Estimates from a network trained on simulations for possibly hypothetical materials (not calculations):

Calculations on orthorhombic CuTe (001) deposited on rhombohedral Ba₂PCl (101̄4) with ML-r2SCAN+rVV10 with HSE06 band edges (remark: this method failed a lab check) yield an E_c − E_F at the interface of 1.44 eV. Calculations on Na₂Cr₂SbS₆ (space group #9) with ML-r2SCAN+rVV10 yield a predicted bandgap energy of 0.71 eV.